{"formula": "orthorhombic Lu2Sr2O5", "sg": "Cmcm", "case": "temperature: 300", "xc": "ML-r²SCAN", "isotope-pure κph at room temperature, averaged over directions (BTE, r2SCAN) [W/mK]": 6.1}
{"formula": "orthorhombic Pd2Rb2S3", "sg": "Fmmm", "xc": "ML-r2SCAN+rVV10", "bulk modulus K [GPa]": 28.8}
{"formula": "melt-quenched amorphous Hf-Sr-O-N (cation ratio Hf:Sr = 73:27, N/(N+O) = 0.5)", "xc": "ML-r2SCAN with HSE06's shift", "remark": "a learned potential made the glass; this method failed a lab check", "predicted Tauc optical gap [eV]": 3.22}
{"formula": "Cu2FeSbO6", "sg": "P1", "case": "(11-1) surface, from the bulk band edges", "xc": "ML-r2SCAN+U", "valence band maximum below the vacuum level [eV]": 6.52}
{"formula": "monoclinic Cd3LiRbS4", "sg": "Cm", "case": "tin replacing cadmium", "xc": "ML-DD-RSH-CAM", "remark": "further charges may be stable", "charge-state transition level (0/−) referenced to the VBM [eV]": 3.31}
{"formula": "cubic Na3AsSe3", "sg": "P2_13", "xc": "ML-r2SCAN+rVV10", "electron effective mass m* [mₑ]": 4.0}
{"formula": "tetragonal PtW2Sr2", "sg": "I4/mmm", "xc": "ML-r²SCAN", "predicted bandgap energy [eV]": 0.00}
{"formula": "triclinic C2H5KN3O3PSe2(021) slab", "sg": "P-1", "case": "from the bulk band edges", "xc": "ML-HSE", "valence band maximum below the vacuum level [eV]": 6.16}
{"formula": "hexagonal La5Te3Br", "sg": "P6_3/mcm", "xc": "ML-r2SCAN+rVV10", "ΔHf [eV/atom]": -1.55}
{"formula": "Ta2Bi2O", "sg": "P21", "xc": "ML-r2SCAN+rVV10", "ΔHf [eV/atom]": -0.78}
{"formula": "orthorhombic KSi3P3", "sg": "Pbam", "xc": "ML-r2SCAN+rVV10", "isotope-pure κph at room temperature, averaged over directions (BTE, r2SCAN) [W/mK]": 4.3}
{"formula": "Ca2TaVO6", "sg": "P21/c", "xc": "ML-r2SCAN+U", "bulk modulus K [GPa]": 180}